Machine-learning estimates, not calculations

ML-HSE06 run on corundum (alumina), Li(Al)-Ta(Al) associate finished: binding energy Eb (neutral defects, energy released on pairing) = 10.14 eV
ML-HSE06 run on monoclinic hafnium oxide, Be(Hf)-Zr(Hf) associate finished: binding energy Eb (Fermi level at the host's own trapped hole's level, energy released on pairing) = 0.07 eV
estimated HSE06 run on ordered Hf0.5Zr0.5O2 [Pc, monoclinic], Mn(Zr)-Sc(Hf) associate, ordered alloy finished: binding energy Eb ((Mn(Zr)-Sc(Hf))′ from Mn(Zr)× + Sc(Hf)′, energy released on pairing) = 0.08 eV
ML-predicted HSE06 run on diamond cubic silicon [Fd-3m, cubic], Al(Si)-Cr(Si) associate finished: binding energy Eb (neutral defects, energy released on pairing) = 1.27 eV
surrogate HSE06 run on α-quartz silica [P3221, trigonal], Se(O)-N(i) associate finished: binding energy Eb ((Se(O)-N(i))• from Se(O)× + N(i)•, energy released on pairing) = 1.25 eV
ML-HSE06 run on zinc-blende ZnSe [F-43m, cubic], Ga(Zn)-V(Se) associate finished: binding energy Eb (neutral defects, energy released on pairing) = 0.69 eV
ML-HSE06 run on wurtzite gallium nitride [P63mc, hexagonal], Be(Ga)-La(Ga) associate finished: binding energy Eb (EF at midgap, energy released on pairing) = 0.36 eV
ML-predicted HSE06 run on 4H-SiC [P63mc], B on C's site next to Co on Si's site finished: binding energy Eb (neutral defects, energy released on pairing) = 1.48 eV
estimated HSE06 run on monoclinic zirconia, Te(O)-W(Zr) associate finished: binding energy Eb ((Te(O)-W(Zr))′′ from Te(O)′ + W(Zr)′, energy released on pairing) = 1.2 eV
ML-predicted HSE06 run on w-aluminum nitride, Ga(N)-Sn(Al) associate finished: binding energy Eb ((Ga(N)-Sn(Al))′′′ from Ga(N)′′ + Sn(Al)′, energy released on pairing) = 0.57 eV
ML-HSE06 run on bixbyite indium oxide, Cu(In)-Si(In) associate finished: binding energy Eb (neutral defects, energy released on pairing) = 2.16 eV
ML-HSE06 run on rutile SnO2 [P42/mnm], C on Sn's site next to interstitial K finished: binding energy Eb (EF at the CBM, energy released on pairing) = 0.81 eV
ML-HSE06 run on IGZO (InGaZnO4) [P2/m, monoclinic], Li(Zn)-P(Zn) associate, ordered alloy finished: binding energy Eb (EF at midgap, energy released on pairing) = 1.26 eV
surrogate HSE06 run on 2H-molybdenum disulfide, Ge(Mo)-H(i) associate finished: binding energy Eb ((Ge(Mo)-H(i))′ from Ge(Mo)′′ + H(i)•, energy released on pairing) = 1.57 eV
ML-HSE06 run on cubic gallium phosphide, titanium substitutional on gallium neighboring a vanadium interstitial finished: binding energy Eb ((Ti(Ga)-vanadium(i))• from Ti(Ga)× + vanadium(i)•, energy released on pairing) = 0.56 eV
estimated HSE06 run on CuAu-I ordered In0.5Ga0.5As [P-4m2, tetragonal], Al(In)-V(In) associate, ordered alloy finished: binding energy Eb (EF at midgap, energy released on pairing) = 0.04 eV